ML-HSE06 + spin-orbit coupling gives the In0.0625Ga0.9375As0.875P0.125–AlAs1−xPx (x = 0.625) heterointerface on a (001) GaAs substrate (remark: this method failed a lab check) a hole barrier from the first layer into the second of 0.7 eV. ML-HSE06 + spin-orbit coupling predicts that the Al0.25Ga0.75As0.625P0.375–Al0.0625Ga0.9375As0.625Sb0.375 heterointerface on a (001) In0.125Ga0.875As substrate (remark: this method failed a lab check) has a hole barrier from the first layer into the second of -0.7 eV.